Output of a DFT surrogate for materials that may not exist.

Compound & Symmetry & Theory & Optical dielectric constant \\
\hline
Te2CdO5 & Pnma, no. 62 & ML-HSE06, on the structure from r2SCAN+U & 4.06 \\